These calculated values have been blurred a little, so none is exact

* InGaZnO4 (IGZO) (P2/m, no. 10), (Li_Zn + W_In) complex, ordered alloy structure: approximate HSE06 hybrid DFT pairing energy (isolated defects minus complex) for neutral defects 2.26 eV
* monoclinic hafnium oxide (P2_1/c, no. 14), (V_Hf + Li_i) complex: approximate HSE06 hybrid DFT (remark: the host may rearrange around v_Hf–Li_i(0); the host may rearrange around v_Hf(0)) pairing energy (isolated defects minus complex) for neutral defects 6.31 eV